Machine-learning estimates, not calculations

[ML-r²SCAN+rVV10] orthorhombic SrSnO3(010)/rhombohedral NaLuS2(10-14) interface: work of separation per unit area = 1.93 J m⁻²
[ML-r²SCAN+rVV10] Fm-3m Yb(111) on Pm-3m RuAl(110): work of separation per unit area = 2.77 J m⁻²
[ML-r²SCAN+rVV10] cubic ZrRh3(100)/face-centered cubic Ag(111) interface: work of separation per unit area = 2.94 J m⁻²
[ML-r²SCAN+rVV10] orthorhombic CaAg(010)/tetragonal CoPt(101) interface: work of separation per unit area = 2.67 J m⁻²
[ML-r²SCAN+rVV10] C49 ZrSi2(001)/monoclinic HgCdO2(11-1) interface (remark: this method failed a lab check: work of separation): work of separation per unit area = 2.18 J m⁻²
[ML-r²SCAN+rVV10] cubic Laves phase YRh2(100)/orthorhombic IrSi(011) interface: work of separation per unit area = 3.89 J m⁻²
[ML-r²SCAN+rVV10] Fm-3m Rh(110) on Pm-3m KMgF3(100) (remark: this method failed a lab check: work of separation): work of separation per unit area = 0.84 J m⁻²
[ML-r²SCAN+rVV10] cubic PtAl(100)/tetragonal Hf3Te2(001) interface: work of separation per unit area = 0.71 J m⁻²